The numbers that follow are not calculations or measurements: all are machine-learned estimates of what the specified method would give. Some random noise has been added.

Density functional theory with surrogate r2SCAN puts the minimum segregation energy (interface minus semiconductor interior, at the most favourable site) for As at a site normally held by Si where Nb3Ga meets Si(111) (remark: an idealized interface) at -0.73 eV.
Our surrogate r2SCAN estimate of the minimum segregation energy (interface minus semiconductor interior, at the most favourable site) for one B atom in place of a host Si atom at the ZrNi2Si2/Si(001) interface (remark: an idealized interface) is -0.6 eV.
We report the surrogate r2SCAN segregation energy (best interface site versus semiconductor bulk, negative values favour pile-up) for interstitial Cl at the buried interface of Bi (arsenic type)-covered Ge(001) (remark: an idealized interface) as -3.41 eV.
This section concerns interstitial Co at the Zn/Si(111) interface (remark: an idealized interface), whose interface segregation energy (lowest-energy interface site minus semiconductor bulk site) in surrogate r2SCAN is -1.2 eV.
Surrogate r2SCAN segregation energy (dopant energy at the best interface site minus that inside the semiconductor) for Al occupying one Ge site at the boundary between Ge(110) and a film of PdH (remark: an idealized interface): -1.2 eV.
The short answer is that the surrogate r2SCAN bulk-to-interface transfer energy (dopant energy at the best interface site minus that in the semiconductor) for Mg on the Si sublattice at the junction of Ti3Sb and Si(001) (remark: an idealized interface) is -2.85 eV.
Surrogate r2SCAN predicts the best-site segregation energy for a substitutional Bi atom at the interface of Ni3Ge on SiGe(001) (remark: an idealized interface) to be -0.90 eV.
Result for In at a site normally held by Si at the Si(001) face beneath a layer of TiSb (relaxed from COD 1531830) (remark: an idealized interface), surrogate r2SCAN level, segregation energy: about -1.5 eV.
